Formula & Space group & System & Method & Remark & Result \\
\hline
BaSr2Bi2 & P-3m1 & - & ML-r2SCAN+rVV10 & - & hole mass 0.78 m_e \\
Bi3In5S12 & C2/m & neutral vacant bismuth site, Bi-rich conditions & ML-r²SCAN & - & formation energy 3.08 eV \\
Ca3Ge2As4 & P21/c & Sn on As's site & ML-r2SCAN with HSE06 band edges & further charges may be stable & transition level above valence band (0/-1) 0.49 eV \\
NiZnSb & F-43m & (111) slab & ML-r²SCAN & - & adsorption energy of C by r2SCAN 3.74 eV \\
Co3Rh & I4 & (110) slab & ML-r²SCAN & - & surface energy 2.38 J/m2 \\
Na3WO3F3 & R3 & - & ML-r²SCAN & - & static dielectric constant 6.29 \\
interface of SrSnO3 with YLuO3 on a (001) KNbO3 substrate & - & - & an ML model of a dielectric-dependent hybrid + SOC & this method failed a lab check & hole barrier from the first layer into the second -1.24 eV \\
ZrRuPo & F-43m & - & ML-r²SCAN & - & electronic permittivity 18.5 \\
Sr2PdO4 & Pbam & Pd and Sr on each other's sites, charge: 0 & ML-r²SCAN & - & energy to exchange two nearby atoms 2.86 eV \\
1L WSi2N4/W (111) & - & - & ML-r2SCAN+rVV10 & - & unrelaxed work of separation 0.48 J/m² \\
Cd(0001) on YVO4(100) (zircon structure) & - & - & ML-r2SCAN+rVV10 with HSE06 band edges & - & electron barrier 0.25 eV \\
Sr3IrO6 & R-3 & - & ML-HSE06 & - & estimated band gap 2.25 eV \\
LaIrS3 & Pnma & - & ML-r²SCAN & - & electronic permittivity 11.6 \\
ZrTi2O6 & Pnma & neutral vacant oxygen site, O-rich conditions & ML-r2SCAN+U & - & formation energy 5.55 eV \\
NiAl(110) on TiO2(101) (anatase structure) & - & - & ML-r2SCAN+rVV10 with HSE06 band edges & - & electron barrier 0.10 eV \\
GeTcO3 & R-3 & (01-12) slab & ML-r²SCAN & - & surface energy 0.76 J/m2 \\